Estimates, from a fitted model

Columns: ML-estimated bulk modulus [GPa]; ML-estimated thermal conductivity [W/(cm K)]
Y$_2$Si$_2$Co = 103 0.0370
CoBi2Se2I3O7 = 34.9 0.0105
MgLi$_2$BaAu$_2$O$_6$ = 83 0.0238